Task: estimate the ML-r²SCAN shifted to the HSE06 gap result for aluminum titanate (C2/c, no. 15).
Answer: Abbe number 26.5